compound & space group & functional & low-frequency dielectric constant \\
\hline
RhBa$_{2}$SbO$_{6}$ & Fm-3m & ML-r2SCAN & 18.9 \\